Estimates from a network trained on simulations for possibly hypothetical materials:

monoclinic Ba2Ga2Ge [C2/c, #15]
functional: ML-r²SCAN+rVV10
binding energy per atom relative to free atoms (SOC included): 3.4 eV atom⁻¹

monoclinic Li3LaYBiS6 [Cc, #9]
functional: ML-r²SCAN with spin–orbit coupling
CB spin splitting: 58 meV

trigonal Sr2PdO4 [P-3c1, #165]
functional: ML-r2SCAN
non-SOC r2SCAN band gap: 1.3 eV

orthorhombic rubidium metaarsenite [Pbcm, #57]
functional: ML-r2SCAN
below-gap reflectance: 0.067